Surrogate-model predictions

Task: estimate the ML-predicted HSE06 result for Se at a site normally held by O next to W on the Hf sublattice in monoclinic HfO2 (P21/c).
Answer: binding energy of the complex formed via Se_O(-1) + W_Hf(-3) → Se_O–W_Hf(-4) 1.37 eV

Q: What does ML-estimated HSE06 give for the first-neighbour pair formed by Co at an interstitial site and a single Cl atom replacing C in 4H-SiC?
A: The binding energy evaluated at the conduction band's bottom is 1.12 eV.

Q: What does surrogate HSE06 give for C on N's site next to Mn on B's site in bulk hexagonal BN?
A: The energy released by the reaction C_N(0) + Mn_B(+1) → C_N–Mn_B(+1) is 2.21 eV.

Task: estimate the surrogate HSE06 result for the nearest-neighbour pair of an interstitial Mn atom and F substituting for O in wurtzite ZnO.
Answer: binding energy when E_F lies at the valence band's top -1.65 eV

Task: estimate the estimated HSE06 result for a Cl_i interstitial beside substitutional silicon on the oxygen sublattice in Si2N2O (Cmc21).
Answer: association energy for Si_O(0) + Cl_i(+1) → Si_O–Cl_i(+1) 2.66 eV

Q: What does ML-estimated HSE06 give for a complex of Ag in place of one Ge atom and an extra, interstitial Na atom in rutile GeO2?
A: The binding energy (positive if they attract) (Ag_Ge(-1) + Na_i(+1) → Ag_Ge–Na_i(0)) is 0.85 eV.

Task: estimate the ML-HSE06 result for a complex of the vanadium interstitial and a substitutional platinum impurity in diamond cubic silicon.
Answer: complex binding energy (positive means attraction) for neutral defects 1.6 eV

Task: estimate the surrogate HSE06 result for substitutional Be on the Ga site in the first coordination shell of a single Sr atom replacing Ga in crystalline InGaZnO4, with Ga and Zn ordered in rows.
Answer: fixed-charge binding energy for Be_Ga(0) + Sr_Ga(0) → Be_Ga–Sr_Ga(0) 1.12 eV

Q: What does ML-estimated HSE06 give for Hf substituting for Ge as a nearest neighbour of a single N interstitial in zinc-blende SiGe (an ordered alloy)?
A: The pair binding energy (Hf_Ge(0) + N_i(0) → Hf_Ge–N_i(0)) is 0.6 eV.

Task: estimate the estimated HSE06 result for the nearest-neighbour pair of one Zn atom in place of a host Ga atom and Mo occupying one Ga site in β-Ga2O3.
Answer: stabilization energy of the pair in Mo_Ga(0) + Zn_Ga(-1) → Mo_Ga–Zn_Ga(-1) 0.05 eV

Q: What does estimated HSE06 give for Hf substituting for Al as a nearest neighbour of As substituting for N in w-AlN?
A: The binding energy associated with As_N(0) + Hf_Al(+1) → As_N–Hf_Al(+1) is 0.06 eV.

Q: What does estimated HSE06 give for I substituting for O as a nearest neighbour of W at a site normally held by Sn in litharge-type SnO?
A: The binding energy in the neutral charge state is 0.25 eV.

Q: What does surrogate HSE06 give for Ga on Zr's site next to In on Hf's site in Hf0.5Zr0.5O2 in hafnia's polar orthorhombic form, with Hf and Zr in alternate (001) planes?
A: The binding energy (Fermi level at the conduction band's bottom) is -0.21 eV.

Task: estimate the surrogate HSE06 result for a complex of As on the In sublattice and substitutional Se on the P site at nearest-neighbour separation in zinc-blende InP.
Answer: binding energy of the pair in charge state +1 0.59 eV

Q: What does ML-HSE06 give for the 1NN complex of Na occupying one Mo site with W at a site normally held by Mo in 2H-MoS2 (P63/mmc)?
A: The binding energy of the -3 complex is -0.05 eV.

Q: What does ML-HSE06 give for iron in place of one titanium atom beside beryllium replacing a titanium atom in antiferrodistortive SrTiO3?
A: The energy gain upon Be_Ti(0) + Fe_Ti(+1) → Be_Ti–Fe_Ti(+1) is 0.34 eV.